Surrogate-model predictions for possibly hypothetical materials (not first-principles results)

## triclinic CH₆CaN₂O₁₀Re₂ (P1̄)
ML-r2SCAN+rVV10 shifted to the HSE06 gap results
ideal solar cell efficiency η (thickness L = 0.5 μm, direct absorption): 0.0 %

## tetragonal Zn₈Cu₄Ni₃ (P4̄)
ML-DFT-r2SCAN results
cell volume per atom: 12.4 A^3/atom

## rhombohedral Na₃TaSe₃S (R3m)
ML-r2SCAN+rVV10 results
TD: 142 K

## cubic Mg₃ZnSe₄ (P4̄3m)
ML-r2SCAN+rVV10 and r2SCAN results
largest longitudinal piezoelectric stress constant: 0.25 C/m²